ML-HSE06 + SOC gives an AlSb₀.₅₆₂₅As₀.₄₃₇₅/Hg₀.₂₅Cd₀.₅₆₂₅Mg₀.₁₈₇₅Se heterostructure, (001) orientation, at the in-plane lattice constant of GaAs (remark: this method failed a lab check) a band offset CBM(Hg₀.₂₅Cd₀.₅₆₂₅Mg₀.₁₈₇₅Se) − CBM(AlAs₀.₄₃₇₅Sb₀.₅₆₂₅) of -0.85 eV.

ML-HSE06 + SOC gives a Ga₀.₈₁₂₅Al₀.₁₈₇₅As/Al₀.₇₅In₀.₂₅As heterostructure, (001) orientation, at the in-plane lattice constant of In₀.₁₂₅Ga₀.₈₇₅As (remark: this method failed a lab check) a band offset CBM(In₀.₂₅Al₀.₇₅As) − CBM(Al₀.₁₈₇₅Ga₀.₈₁₂₅As) of 0.19 eV.